A fitted model's guesses for materials that may not exist (not first-principles results)

compound & symmetry & case & method & remark & result \\
\hline
orthorhombic KNbO3(010)/rhombohedral RbTmO2(10-14) stack & - & - & ML-r²SCAN+rVV10 with HSE06 band edges & 4f levels left out & valence-band edge of KNbO3 above that of RbTmO2 -1.61 eV \\
Ni6SiSe2(110) & I4mm & - & ML-r²SCAN+rVV10 & - & surface formation energy 1.27 J m-2 \\
amorphous Ge14Te76Se10 & - & - & an ML model of a learned potential & - & specific mass 5.34 g/cc \\
Co(0001) on a LaScO3(001) substrate & - & - & ML-r²SCAN+rVV10 with HSE06 band edges & - & n-type SBH 2.25 eV \\
ZrScInSrO6 & P1 & - & ML-r2SCAN & - & high-frequency relative permittivity 4.25 \\
Ba2CaTe3 & P-3m1 & As on Te's site & ML-HSE06 & further charges may be stable & acceptor level (−1/0) above Ev 0.86 eV \\
ordered Hf1.6Ti0.4BiN & C2/m & - & ML-r2SCAN & - & ħω_p 3.36 eV \\
a-SiO2/a-HfO2 (oxide layer: 75% Th + 25% Zr) & - & - & ML-r2SCAN & a learned potential made the glass; this method failed a lab check; the HfO2 is largely crystalline & threshold voltage shift ΔVth -0.334 V \\
Pt3Sn(111) on Si2N2O(110) (sinoite structure) & - & - & ML-r²SCAN+rVV10 with HSE06 band edges & - & n-type SBH 4.69 eV \\
Y8V3NiIr2F4 & Pmm2 & - & ML-r2SCAN & - & shear elastic modulus 43.3 GPa \\
In7PdY8O24 & P-1 & - & ML-r2SCAN & - & mh 11.8 m_e \\
a-TiO2-Al2O3-HfO2-GeO2 (molar ratio 50:25:20:5) & - & - & ML-r2SCAN & a learned potential made the glass & low-frequency dielectric constant 16.9 \\
3C-SiC–amorphous Ba0.8Er0.2O0.8N0.2 interface & - & - & ML-r²SCAN with hybrid band edges & a learned potential made the glass; this method failed a lab check; 4f levels left out & conduction-band edge of Ba0.8Er0.2O0.8N0.2 above that of 3C-SiC 0.79 eV \\
a-Si0.6La0.33Y0.07O1.49N0.2 & - & - & ML-r2SCAN & a learned potential made the glass & low-frequency dielectric constant 12.3 \\
C2H8Cl3CuN & P-1 & - & ML-r²SCAN+rVV10 & - & mh 9.4 m_e \\
ordered Rb0.25Na0.75SrCl3 & Im-3 & - & ML-r²SCAN+rVV10 & - & enthalpy of formation -2.56 eV/atom \\
C8H5Br3FNO & P-1 & - & ML-r²SCAN+rVV10 & - & mh 6.1 m_e \\
amorphous Zr59W22Al19 alloy & - & - & ML-r2SCAN & a learned potential made the glass & gravimetric density 8.15 g/cc \\
a-La0.5Si0.5O1.27N0.32 & - & - & ML-HSE06 & a learned potential made the glass & predicted bandgap with tail states 4.48 eV \\
CoReY & Imma & - & ML-r2SCAN & - & shear elastic modulus 52 GPa \\
WSe2 monolayer–amorphous GaScO3 interface & - & - & ML-r²SCAN with hybrid band edges & a learned potential made the glass; this method failed a lab check & conduction-band edge of GaScO3 above that of WSe2 0.91 eV \\
crystalline AuTc on amorphous Al2O3 with 4.5 O/nm² between them & - & - & ML-r2SCAN & a learned potential made the glass; this method failed a lab check & Φm,eff 5.59 eV \\
In2Ni9Nb & P4/mmm & - & ML-r2SCAN & - & ħω_p 2.39 eV \\
NiAl(110) on a NbSi2(0001) substrate & - & - & ML-r²SCAN+rVV10 & this method failed a lab check & interfacial cleavage energy 3.59 J m-2 \\